Surrogate-model predictions

Within ML-estimated r2SCAN+rVV10, Pm-3m ScAl3(100) on P6/mmm NbB2(0001) is found to have a work of separation of 4.21 J m⁻².

Within ML-estimated r2SCAN+rVV10, the TaRu(110)/Pd2Si(10-10) interface is found to have a work of separation of 4.24 J m⁻².

Within ML-estimated r2SCAN+rVV10, Pnma SrCaGe(001) on I-42m Ag2BaGeS4(110) is found to have a work of separation of 1.48 J m⁻².

Within ML-estimated r2SCAN+rVV10, the PdCoO2(0001)/Cd2GeAs4(100) interface (remark: this method failed a lab check: work of separation) is found to have a work of separation of 3.04 J m⁻².

the Cr3Si(100)/hexagonal BN(0001) interface was studied in ML-estimated r2SCAN+rVV10 (remark: this method failed a lab check: work of separation), where its work of separation equals 0.6 J m⁻².

Within ML-estimated r2SCAN+rVV10, Fd-3m Si(110) on Fm-3m Rb2O(110) is found to have a work of separation of 1.42 J m⁻².

Cmcm ZrSi2(010) on Fd-3m MgSc2S4(100) was studied in ML-estimated r2SCAN+rVV10 (remark: this method failed a lab check: work of separation), where its work of separation equals 1.44 J m⁻².

Fm-3m YH2(110) on I4/mmm Ca2ZnN2(001) was studied in ML-estimated r2SCAN+rVV10 (remark: this method failed a lab check: work of separation), where its work of separation equals 1.95 J m⁻².

Within ML-estimated r2SCAN+rVV10, the Fe3Al2Si4(001)/PtS2(0001) interface (remark: this method failed a lab check: work of separation) is found to have a work of separation of 1.9 J m⁻².

Within ML-estimated r2SCAN+rVV10, the Cu2GeTe3(010)/Cr(100) interface is found to have a work of separation of 1.8 J m⁻².

the Zr(0001)/Ti2InN(0001) interface was studied in ML-estimated r2SCAN+rVV10, where its work of separation equals 4.01 J m⁻².

Within ML-estimated r2SCAN+rVV10, P63/mmc MnAs(10-10) on R-3m RbDyO2(10-14) (remark: this method failed a lab check: work of separation) is found to have a work of separation of 0.53 J m⁻².

Within ML-estimated r2SCAN+rVV10, the CoSi(100)/NbRuSb(100) interface (remark: this method failed a lab check: work of separation) is found to have a work of separation of 2.85 J m⁻².

the CoSn(10-10)/RbTmO2(10-11) interface was studied in ML-estimated r2SCAN+rVV10 (remark: this method failed a lab check: work of separation), where its work of separation equals 0.83 J m⁻².

the Gd2BiO2(101)/hexagonal Co(10-10) interface was studied in ML-estimated r2SCAN+rVV10, where its work of separation equals 2.09 J m⁻².

Ibam Na3AgO2(110) on F-43m InP(100) was studied in ML-estimated r2SCAN+rVV10, where its work of separation equals 1.27 J m⁻².